ML-r2SCAN+rVV10 predicts that a pair of F_K and K_F antisite defects in NiKC$_{13}$NF$_{4}$ (space group P1) (charge: 0) has an energy to exchange two nearby atoms of 4.5 eV.
ML-r2SCAN+rVV10 gives amorphous silicon magnesium oxynitride (Si$_{0.94}$Mg$_{0.06}$O$_{1.509}$N$_{0.287}$) (remark: a learned potential made the glass) a density of 2.4 g/cm³.
ML-r2SCAN+rVV10 gives C10H14ClNO3 (space group P21) a mean lattice thermal conductivity with one isotope of each element at 300 K by the Boltzmann equation in r2SCAN of 1.2 W/(m K).
ML-DFT (r2SCAN) gives the (11$\bar{2}$0) surface of Ga$_{3}$AuMg$_{2}$ (space group P3m1) a surface energy of 0.8 J/m2.
ML-DFT (r2SCAN) gives UNa$_{2}$SiO$_{6}$ (space group I4$_{1}$/acd) a bulk modulus of 73 GPa.
ML-r2SCAN+rVV10 gives single-layer SnO on a TaN(100) electrode a unrelaxed work of separation of 1.6 J/m².
ML-r2SCAN+U and HSE06 gives CoRbF$_{4}$ (space group P$\bar{1}$) a static dielectric constant of 7.
ML-hybrid DFT (HSE06) gives Li4AgF5 (space group P21/c) an estimated band gap of 4.3 eV.
ML-r2SCAN+rVV10 gives monolayer Bi2Te3 on Zr(0001) a unrelaxed work of separation of 3.5 J/m².
ML-r2SCAN+U, with HSE06's ε∞ gives Sr$_{2}$PdO$_{6}$H$_{6}$ (space group P2$_{1}$/c) a static dielectric constant of 10.
ML-DFT (r2SCAN) gives MoVAgTeO$_{8}$ (space group P$\bar{1}$) a hole mass of 5 m_e.
ML-hybrid DFT (HSE06) gives TaRhSr$_{2}$O$_{6}$ (space group Fm$\bar{3}$m) an estimated band gap of 3.2 eV.